# Neural-network predictions for known or invented materials

According to an ML model of a learned potential, a-SiO2-Al2O3-La2O3 (25 mol% Al2O3 and 13.9 mol% La2O3, balance SiO2) has a density of 3.36 g/cm³. At the ML model of a learned potential level, a-Si0.89Al0.11OxNy (N/(N+O) = 0.29) shows a density of 2.55 g/cm³. According to ML-DFT-r2SCAN, Co1 Fe3 Pa2 (Pmna, orthorhombic) has a formation energy from the elements of -0.04 eV/atom. At the ML-DFT-r2SCAN level, Na1 O2 Sb1 (C2/c, monoclinic) shows a static dielectric constant ε0 of 10.9. According to an ML model of a dielectric-dependent hybrid + SOC, the Ag0.5K0.5NbO3/AgTaO3 heterojunction grown on KTaO3(001) (remark: this method failed a lab check) has a barrier height for holes going from the first layer to the second layer of -0.16 eV. According to ML-DFT-r2SCAN, Hf4 Se8 Sr1 (R-3m, rhombohedral) has a predicted band gap of 0.00 eV. At the ML-r²SCAN+rVV10 level, amorphous Hf93Mg7 oxide (remark: a learned potential made the glass) shows a density of 9.25 g/cm³. At the ML-DFT-r2SCAN level, a dilute solid solution of molybdenum in Zr (P6_3/mmc, hexagonal) shows a heat of solution with respect to the pure elemental solute of 1.24 eV. According to ML-DFT-r2SCAN, a crystalline In3WC4/a-HfO2 gate stack (remark: a learned potential made the glass) has an unrelaxed W_sep of 1.27 J m-2. According to ML-r²SCAN with HSE06 band edges, a Cu-on-Cd substitution in Cd4 S5 Zn1 (R3m, rhombohedral) (optimal growth conditions for forming the defect) (remark: further charges may be stable) has a ΔHf (EF = E_VBM + Eg/2) of 0.39 eV. According to ML-r²SCAN+rVV10, C1 F2 N2 Sr2 (Cmce, orthorhombic) has a bulk modulus K of 70 GPa. According to ML-HSE06 + SOC, Si0.125Ge0.875/GaAs0.5625P0.4375 on Si0.25Ge0.75(001) (remark: this method failed a lab check) has a barrier height for holes going from the first layer to the second layer of 0.63 eV. At the ML-DFT-r2SCAN level, N3 Ta1 Zr1 (R-3, rhombohedral) shows an electron effective mass of 0.83 m_0. At the ML-HSE06 + SOC level, the InAs/Ga0.625In0.375P heterojunction grown on Al0.8125Ga0.1875Sb(001) (remark: this method failed a lab check) shows a barrier height for electrons going from the first layer to the second layer of 0.45 eV. According to ML-r²SCAN+rVV10, a-Si0.36B0.35Al0.29OxNy (N/(N+O) = 0.06) (remark: a learned potential made the glass) has a ΔEf of -2.73 eV/atom. According to ML-DFT-PBEsol, As1 Hg4 Te3 (Cmmm, orthorhombic) has a bulk modulus K of 49.1 GPa. According to an ML model of a dielectric-dependent hybrid + SOC, the β-Al1.25In0.5Ga0.25O3/β-AlGa0.75In0.25O3 heterojunction grown on β-Ga2O3(010) (remark: this method failed a lab check) has a barrier height for electrons going from the first layer to the second layer of 0.23 eV. According to ML-DFT-HSE06, Al1 As4 Li1 Si2 (Pc, monoclinic) has a predicted band gap of 1.77 eV. At the ML-DFT-r2SCAN level, Ru and W on each other's sites in WRu3 (P-6m2) (charge: 0) shows a defect formation energy E_form of a closely spaced antisite pair of -0.50 eV. According to ML-r²SCAN+rVV10, the LaPO4(001)/Au(111) interface (remark: this method failed a lab check) has a W_sep of 0.55 J m-2. At the ML model of a dielectric-dependent hybrid + SOC level, AgNbO3/PbTiO3 on NdScO3(001) (remark: this method failed a lab check) shows a barrier height for electrons going from the first layer to the second layer of 0.41 eV. At the ML-DFT-r2SCAN level, a (1 1 1) slab of Gd1 La3 Nb4 O13 Sr3 (Im-3m, cubic) shows a DFT-r2SCAN adsorption energy of atomic fluorine of -3.11 eV. At the ML-DFT-r2SCAN level, a (0 1 0) slab of Hf1 O6 Sn2 (Pmn2_1, orthorhombic) shows an ionization potential (IP) of 7.77 eV. According to ML-DFT-r2SCAN, Al1 Ir3 Pt21 Rh3 Sr1 (I4mm, tetragonal) has a predicted band gap of 0.00 eV. According to ML-DFT-r2SCAN, Si16 V1 Zr7 (P-42_1m, tetragonal) has an electron-phonon resistivity at 300 K of 34.4 μΩ cm. At the ML-r²SCAN+rVV10 level, a-ZnO-Al2O3-Ga2O3-MgO (20.1 mol% Al2O3, 10.1 mol% MgO and 5.7 mol% Ga2O3, balance ZnO) (remark: a learned potential made the glass) shows a density of 4.40 g/cm³. At the ML-DFT-r2SCAN level, a-La0.68Zr0.32OxNy (N/(N+O) = 0.68) (remark: a learned potential made the glass) shows an εs of 28.8. At the ML-DFT-r2SCAN level, a (3 1 0) slab of Cr12 Si1 (Im-3, cubic) shows an E_vac − EF of 4.06 eV. At the ML-DFT-r2SCAN level, H1 P1 S4 Zn1 (I-4, tetragonal) shows a formation energy from the elements of -0.42 eV/atom. At the ML-r²SCAN+rVV10 with HSE06 band edges level, body-centered cubic W(100)/AlGaAs2(001) [zincblende (100)] (remark: this method failed a lab check) shows an electron barrier height of 0.94 eV. At the ML model of a learned potential level, a-As10S75Sb11Si4 shows a density of 2.76 g/cm³. According to an ML model of a dielectric-dependent hybrid + SOC, the β-Al0.75In0.5Ga0.75O3/β-Ga1.5Al0.5O3 heterojunction grown on β-Al0.75Ga1.25O3(−201) (remark: this method failed a lab check) has a barrier height for holes going from the first layer to the second layer of 0.40 eV.